{"compound": "Nb4V2Si5", "space_group": "Ibam", "method": "ML-r2SCAN", "estimated VBM–CBM gap [eV]": 0.00}
{"compound": "InxAl1−xSb (x = 0.5625)/InAs1−xSbx (x = 0.125) interface, coherently strained to (110)-oriented GaSb", "method": "ML-HSE06 + spin-orbit coupling", "remark": "this method failed a lab check", "band offset VBM(In0.5625Al0.4375Sb) − VBM(InAs0.875Sb0.125) [eV]": 0.51}
{"compound": "Fr3MoO5", "space_group": "Ibam", "method": "ML-r²SCAN+U", "shear elastic modulus [GPa]": 10.0}
{"compound": "Li2CeS3", "space_group": "C2/c", "system": "at 300 K", "method": "ML-r2SCAN", "lattice contribution to thermal conductivity in the isotopically pure limit [W/(m K)]": 1.46}
{"compound": "La12Sc18Ta5Pt25", "space_group": "Pm", "method": "ML-r2SCAN", "ħω_p [eV]": 1.86}
{"compound": "Zn3BiAs3SF16", "space_group": "P63mc", "method": "ML-r²SCAN+U", "electron effective mass m* [m0]": 2.40}
{"compound": "MgS/InxGa1−xP (x = 0.0625) interface, coherently strained to (001)-oriented Si", "method": "ML-HSE06 + spin-orbit coupling", "remark": "this method failed a lab check", "band offset CBM(In0.0625Ga0.9375P) − CBM(MgS) [eV]": -0.26}
{"compound": "AgAlO3", "space_group": "Pmma", "method": "ML-HSE06", "estimated VBM–CBM gap [eV]": 1.69}
{"compound": "BaRhSn2Ge", "space_group": "I4mm", "method": "ML-r2SCAN", "estimated VBM–CBM gap [eV]": 0.00}
{"compound": "Ga4BP3S6O9", "space_group": "C2", "method": "ML-r2SCAN", "remark": "without LO-TO splitting", "highest Γ-point phonon frequency [cm⁻¹]": 1349}
{"compound": "C6H24Zn2CrN2", "space_group": "C2/c", "method": "ML-r²SCAN+rVV10", "shear elastic modulus [GPa]": 5.2}
{"compound": "BaCu3Si", "space_group": "Pmma", "method": "ML-PBEsol", "estimated VBM–CBM gap [eV]": 0.00}
{"compound": "Mg2Al6Sn3SCl26", "space_group": "P21/c", "method": "ML-r²SCAN+rVV10", "compression modulus [GPa]": 13.1}
{"compound": "amorphous Ta6Ge5Ti48S41", "method": "ML-r²SCAN+rVV10", "remark": "a learned potential made the glass", "Young's modulus of elasticity [GPa]": 124}
{"compound": "BaIn2Te4", "space_group": "I4/m", "method": "ML-r²SCAN+rVV10", "electron effective mass m* [m0]": 0.32}
{"compound": "AlN", "space_group": "P63mc", "system": "Mg substitutional on Al (Mg_{Al})", "method": "ML-r2SCAN", "remark": "further charges may be stable", "charge-state transition level (−/0) referenced to the VBM [eV]": 0.86}
{"compound": "NbSb3Mo2O12", "space_group": "Cc", "method": "ML-r²SCAN+U", "E_f [eV per atom]": -1.96}
{"compound": "Y(0001)/monolayer SnS contact", "method": "ML-r²SCAN+rVV10", "unrelaxed separation energy per unit area [J/m²]": 4.32}
{"compound": "Ge2Pd3Se9", "space_group": "R-3m", "method": "ML-PBEsol", "estimated VBM–CBM gap [eV]": 0.00}
{"compound": "CaThV2O8", "space_group": "I-4m2", "method": "ML-r2SCAN", "E_f [eV per atom]": -3.24}
{"compound": "Ca2DyNbO6", "space_group": "P21/c", "method": "ML-r2SCAN", "hole eff. mass [m0]": 4.5}
{"compound": "amorphous 76.5SiO2·19.8Al2O3·3.7Sc2O3", "method": "ML-r2SCAN", "remark": "a learned potential made the glass", "energy of formation (E_form) [eV per atom]": -3.00}
{"compound": "GaN/In0.3125Al0.25Ga0.4375N interface, coherently strained to (0001)-oriented Mg0.25Hg0.75S", "method": "ML-HSE06 + spin-orbit coupling", "remark": "this method failed a lab check", "band offset CBM(In0.3125Al0.25Ga0.4375N) − CBM(GaN) [eV]": -0.33}
{"compound": "Tl2ScBiSe4", "space_group": "P2/m", "method": "ML-r²SCAN+rVV10", "hole eff. mass [m0]": 0.290}